Ba₂YMnO₆ (Fm3̄m, no. 225) / ML-hybrid DFT (HSE06) / predicted band gap: 0.0 eV
SrGaIrSi2 (P-42m) / ML-hybrid DFT (HSE06) / predicted band gap: 0.0 eV
C3B5N3Se (P21/c) / ML-hybrid DFT (HSE06) / predicted band gap: 2.1 eV
NaNpTa₁₆Al₇P₂O₅₃ (P4/nmm, no. 129) / ML-hybrid DFT (HSE06) / predicted band gap: 1.5 eV
Sr₃Ce₃NpP₈ (R3̄m, no. 166) / ML-hybrid DFT (HSE06) / predicted band gap: 1.0 eV
Ba₈MoSn₇Sb₁₅Te (P1, no. 1) / ML-hybrid DFT (HSE06) / predicted band gap: 0.2 eV
BeCd4Te5 (I-4m2) / ML-hybrid DFT (HSE06) / predicted band gap: 1.8 eV
Ga₇Pb₈RuF₄₀ (P1̄, no. 2) / ML-hybrid DFT (HSE06) / predicted band gap: 2.9 eV
Cs₄TeSe₅ (P1̄, no. 2) / ML-DD-RSH-CAM with spin-orbit coupling / predicted band gap: 2.5 eV
Ca₂ZnPSb (Cmc2₁, no. 36) / ML-hybrid DFT (HSE06) / predicted band gap: 0.6 eV
SrDyInSeS₃ (P1̄, no. 2) / ML-hybrid DFT (HSE06) (remark: 4f levels left out) / predicted band gap: 2.8 eV
CaAl2SiN4 (Cm) / ML-GW (G0W0@r²SCAN) / predicted band gap: 5.1 eV
Li2Ho2Bi2TeSe9 (P4/mmm) / an ML model of an optimally tuned hybrid with spin-orbit coupling (remark: 4f levels left out) / predicted band gap: 0.6 eV
BaLa₂VY₄ (R3m, no. 160) / ML-hybrid DFT (HSE06) / predicted band gap: 0.0 eV
MnPdAu₄ (C2/m, no. 12) / ML-hybrid DFT (HSE06) / predicted band gap: 0.0 eV
NaCa4GaSn3Te4O24 (P312) / ML-hybrid DFT (HSE06) / predicted band gap: 4.5 eV
Mn₃O₅(OH) (Pnma, no. 62) / ML-DD-RSH-CAM with spin-orbit coupling / predicted band gap: 2.9 eV
Be2(BO3)(NO3) (Ama2) / ML-hybrid DFT (HSE06) / predicted band gap: 5.4 eV
C₁₅H₁₂Br₂O (Cc, no. 9) / ML-hybrid DFT (HSE06) / predicted band gap: 3.8 eV
Hg2Te3H4W6S11 (P-6m2) / ML-hybrid DFT (HSE06) / predicted band gap: 1.0 eV
RbV₃O₈ (P2₁/c, no. 14) / ML-hybrid DFT (HSE06) / predicted band gap: 3.4 eV
Ba₂GeO₂S₂ (P2₁/m, no. 11) / ML-hybrid DFT (HSE06) / predicted band gap: 4.1 eV
Rb₃Li₄Np₄TlS₁₂ (P2, no. 3) / ML-hybrid DFT (HSE06) / predicted band gap: 1.4 eV
Y₇Mg₁₂MnN₁₆ (Imm2, no. 44) / ML-hybrid DFT (HSE06) / predicted band gap: 1.3 eV
CsRb2Ca2Br7 (I4/mmm) / ML-hybrid DFT (HSE06) / predicted band gap: 5.5 eV
Si3Ge2B5 (P1) / ML-GW (G0W0@r²SCAN) / predicted band gap: 1.3 eV
Rb₅CaVP₄ (Cc, no. 9) / ML-hybrid DFT (HSE06) / predicted band gap: 1.5 eV
Sc₂CrB₆H₁₆F₈ (Ibam, no. 72) / ML-hybrid DFT (HSE06) / predicted band gap: 3.1 eV
CaY₂Ti₅Cd₃O₁₇ (P4/mmm, no. 123) / ML-G0W0 with spin-orbit coupling / predicted band gap: 3.7 eV
Ac3Gd3In10O24 (P-3m1) / ML-hybrid DFT (HSE06) / predicted band gap: 3.2 eV
SrLaMnRuO₆ (P2₁, no. 4) / ML-hybrid DFT (HSE06) / predicted band gap: 1.2 eV
RbK₂UCl₆ (R3, no. 146) / ML-hybrid DFT (HSE06) / predicted band gap: 3.1 eV